Estimates for ideal, clean interfaces

- MgAu(111) deposited on Cd(10-10): ML-estimated r2SCAN+rVV10 work per unit area to separate the interface into two free surfaces 1.7 J/m²
- ferroelectric orthorhombic ZrO2(100) deposited on Ca2V2O7(101): ML-estimated r2SCAN+rVV10 work per unit area to separate the interface into two free surfaces 1.1 J/m²
- Ni3N(10-11) deposited on Ni3Ge(110): ML-estimated r2SCAN+rVV10 work per unit area to separate the interface into two free surfaces 4.3 J/m²
- Pm-3n W(100) on Pm-3m YbHg(100): ML-estimated r2SCAN+rVV10 work per unit area to separate the interface into two free surfaces 3.2 J/m²